# Neural-network predictions for real and hypothetical materials (not first-principles results)

[ML-r2SCAN+rVV10] YRh₂(110) (Fd-3m)/BP(110) (F-43m) stack (remark: this method failed a lab check): work of separation per unit area = 3.08 J/m2
[ML-r2SCAN+rVV10] BaSe(100) (Fm-3m)/CuSe₂(010) (Pnnm) stack (remark: this method failed a lab check): work of separation per unit area = 0.44 J/m2
[ML-r2SCAN+rVV10] Nb(110) (Im-3m)/Bi₂O₂Se(112) (I4/mmm) stack (remark: this method failed a lab check): work of separation per unit area = 2.83 J/m2
[ML-r2SCAN+rVV10] LiCl(100) (Fm-3m)/CaIr₂P₂(10-10) (P3₂21) stack (remark: this method failed a lab check): work of separation per unit area = 0.52 J/m2
[ML-r2SCAN+rVV10] P-3m1 MgBr2(0001) on P4/mmm TiAlN2(001) [rock salt (100)] (remark: this method failed a lab check): work of separation per unit area = 0.43 J/m2
[ML-r2SCAN+rVV10] Ti₂O₃(0001) (R-3c)/WS₂(0001) (P6₃/mmc) stack, fit 2 (remark: this method failed a lab check): work of separation per unit area = 0.92 J/m2
[ML-r2SCAN+rVV10] GeSb₂Te₄(0001) (R-3m)/GaN(11-20) (P6₃mc) stack (remark: this method failed a lab check): work of separation per unit area = 0.47 J/m2
[ML-r2SCAN+rVV10] 4H SiC(0001)B/CaGa₂As₂(20-25) (R-3m) stack (remark: this method failed a lab check): work of separation per unit area = 2.10 J/m2
[ML-r2SCAN+rVV10] ErAs(100) (Fm-3m)/Au(100) (Fm-3m) stack, fit 2 (remark: this method failed a lab check): work of separation per unit area = 1.77 J/m2
[ML-r2SCAN+rVV10] Pt(111) (Fm-3m)/CdS(10-10) (P6₃mc) stack (remark: this method failed a lab check): work of separation per unit area = 1.62 J/m2
[ML-r2SCAN+rVV10] HgCdTe₂(112) (P-4m2) [zincblende (110)]/BaAgSb(10-12) (P6₃/mmc) stack (remark: this method failed a lab check): work of separation per unit area = 0.86 J/m2
[ML-r2SCAN+rVV10] Ti₅Si₃(0001) (P6₃/mcm)/In₂Se₃(10-10) (P6₁) stack (remark: this method failed a lab check): work of separation per unit area = 2.55 J/m2
[ML-r2SCAN+rVV10] P63/mmc Ti2GaC(0001) on P-6m2 GaSe(0001) (remark: this method failed a lab check): work of separation per unit area = 2.07 J/m2
[ML-r2SCAN+rVV10] K₂Te(110) (Fm-3m)/PbTe(110) (Fm-3m) stack, fit 2 (remark: this method failed a lab check): work of separation per unit area = 0.52 J/m2
[ML-r2SCAN+rVV10] MoO₃(100) (Pnma)/KMgF₃(100) (Pm-3m) stack (remark: this method failed a lab check): work of separation per unit area = 0.30 J/m2
[ML-r2SCAN+rVV10] Pd₃Sn(110) (Pm-3m)/CuGaSe₂(110) (I-42d) stack (remark: this method failed a lab check): work of separation per unit area = 1.75 J/m2